Estimates for ideal, clean interfaces

formula	theory	work per unit area to separate the interface into two free surfaces [J/m²]
InP (111)A on a BeTe (111)A substrate	ML-predicted r²SCAN+rVV10	1.3
KF (100) on an Al2TiO5 (010) substrate	ML-predicted r²SCAN+rVV10	0.9